Output of a DFT surrogate for materials that may not exist (not calculations):

| formula | theory | remark | work of separation [J/m²] |
|---|---|---|---|
| SrWO4(101)/Ba4As2O(110) junction | ML-r2SCAN+rVV10 | this method failed a lab check | 0.88 |
| NdSe(100)/NiSi2(111) junction | ML-r2SCAN+rVV10 | this method failed a lab check | 1.64 |
| Fe(110)/La2BiO2(101) junction | ML-r2SCAN+rVV10 | this method failed a lab check | 1.76 |
| P63/m Sr3GaN3(0001) on P42/mnm ZnSb2O6(100) | ML-r2SCAN+rVV10 | this method failed a lab check | 1.68 |
| C2/m TiO(20-1) on I-42d AgAlTe2(103) | ML-r2SCAN+rVV10 | this method failed a lab check | 1.40 |
| CdTe(110)/CdCN2(01-12) junction | ML-r2SCAN+rVV10 | this method failed a lab check | 0.37 |
| FeP2(010)/CdP2(100) junction | ML-r2SCAN+rVV10 | this method failed a lab check | 0.98 |
| RuP2(101)/hexagonal C(0001) junction | ML-r2SCAN+rVV10 | this method failed a lab check | 0.44 |
| P63mc PbI2(0001) [4H polytype] on Pnma Sr2Si(100) | ML-r2SCAN+rVV10 | this method failed a lab check | 0.59 |
| MnBi(10-10)/TiAl3(001) junction | ML-r2SCAN+rVV10 | this method failed a lab check | 1.91 |
| Na3P(0001)/MgTe(10-10) junction | ML-r2SCAN+rVV10 | this method failed a lab check | 0.65 |
| Zn2SnO4(100) [spinel (110)]/IrSi(101) junction | ML-r2SCAN+rVV10 | this method failed a lab check | 2.35 |
| CuGaSe2(101)/NdGaO3(001) junction | ML-r2SCAN+rVV10 | this method failed a lab check | 0.92 |
| ZrS3(001)/YVO4(110) junction | ML-r2SCAN+rVV10 | this method failed a lab check | 0.30 |
| Ni3Sn4(20-1)/ZnO(10-10) junction | ML-r2SCAN+rVV10 | this method failed a lab check | 1.39 |
| I41/amd Sn(110) on C2/m TaSb2(001), fit 4 | ML-r2SCAN+rVV10 | this method failed a lab check | 2.18 |
| Ba2ZrO4(001)/Ge(110) junction, lattice match 2 | ML-r2SCAN+rVV10 | this method failed a lab check | 0.67 |
| P-3m1 MgO2H2(0001) on Pnma Sb2S3(100) | ML-r2SCAN+rVV10 | this method failed a lab check | 0.18 |
| TaN(10-10) (P-62m)/CuAlS2(110) junction | ML-r2SCAN+rVV10 | this method failed a lab check | 2.26 |
| Ta2Ni(101)/FeGa3(001) junction | ML-r2SCAN+rVV10 | this method failed a lab check | 4.34 |
| KCl(100)/Cu2ZnSnS4(100) junction | ML-r2SCAN+rVV10 | this method failed a lab check | 0.13 |
| Mn3Ga(001)/BaSnO3(100) junction | ML-r2SCAN+rVV10 | this method failed a lab check | 2.70 |
| Pm-3m PbTiO3(110) on Fm-3m LiH(100) | ML-r2SCAN+rVV10 | this method failed a lab check | 0.80 |
| Bi2SiO5(110)/RbCaF3(100) junction, lattice match 2 | ML-r2SCAN+rVV10 | this method failed a lab check | 0.85 |